Estimates, from a fitted model

ML-estimated bulk modulus B [GPa]
Pd4O = 170
Ge0.81Sn0.19 = 70
Ti4SCo2 = 160
CaBaMg2F7 = 70
AgAl(GeO3)2 = 120
RbSrPO4 (Pnma) = 59
K3GaBr6 = 14
Sm1.96Bi0.04Ru2O7 = 190
GeCl2 (Pnma) = 21
LiGe2 = 52
PrNbO4 = 130
Ho2Se7Ir2 = 90
Mg2.2Fe0.8O4 = 140
La2Hf4P6C = 110
ZrZn3O5 = 160
Co2NiPO6 = 130